# Approximate values from a learned model for real and hypothetical materials

According to ML-DFT-r2SCAN, Zr2Rh3 [#129] has an elastic constant C12 of 177 GPa.
According to ML-r2SCAN+U, NdCo3Cr4O12 [Cc] has an elastic constant C12 of 143 GPa.
At the ML-DFT-r2SCAN level, CaAg2AsSi [#107] shows an elastic constant C12 of 38 GPa.
According to ML-r2SCAN+U, Cs2MoAsF12 [#148] has an elastic constant C12 of 12 GPa.